A fitted model's guesses (not calculations)

CuPd(110) on NaF(001) (rock salt structure) by ML-r2SCAN+rVV10 with HSE06 band edges => n-SBH 4.36 eV
Cu(111) on TiO2-ended BaTiO3(001) (cubic perovskite structure) by ML-r2SCAN+rVV10 with HSE06 band edges => n-SBH 0.00 eV
Ir(111)/LaAlO3(10−10) stack by ML-r2SCAN+rVV10 with HSE06 band edges => n-SBH 2.57 eV
Cr(110)/β-gallia-structured Ga2O3(010) stack by ML-r2SCAN+rVV10 with HSE06 band edges => n-SBH 0.50 eV
Cr(110)/β-silicon nitride-structured Si3N4(0001) stack by ML-r2SCAN+rVV10 with HSE06 band edges => n-SBH 3.53 eV
Y(0001) on GeO2(100) (rutile structure) by ML-r2SCAN+rVV10 with HSE06 band edges => n-SBH 0.09 eV
Cu(111)/YVO4(110) stack by ML-r2SCAN+rVV10 with HSE06 band edges => n-SBH 0.34 eV
Pd(001) on Al2O3(11−20) (corundum structure) by ML-r2SCAN+rVV10 with HSE06 band edges => n-SBH 3.82 eV
Bi(0001)/GaN(11−20) stack by ML-r2SCAN+rVV10 with HSE06 band edges => n-SBH 1.34 eV
CuZn(110)/CaMoO4(001) stack by ML-r2SCAN+rVV10 with HSE06 band edges => n-SBH 0.60 eV
CuPd(110) on TiO2-ended SrTiO3(001) (cubic perovskite structure) by ML-r2SCAN+rVV10 with HSE06 band edges => n-SBH 0.54 eV
Ag(111)/β-gallia-structured Ga2O3(010) stack by ML-r2SCAN+rVV10 with HSE06 band edges => n-SBH 1.49 eV
Al(001)/LiYF4(101) stack by ML-r2SCAN+rVV10 with HSE06 band edges => n-SBH 3.41 eV
Cu(001)/CaF2(110) stack by ML-r2SCAN+rVV10 with HSE06 band edges => n-SBH 4.24 eV
CuPd(110)/BaO-terminated BaTiO3(001) stack by ML-r2SCAN+rVV10 with HSE06 band edges => n-SBH 1.97 eV
Zr(0001) on Nb2O5(111) (B-type pentoxide structure) by ML-r2SCAN+rVV10 with HSE06 band edges => n-SBH 0.34 eV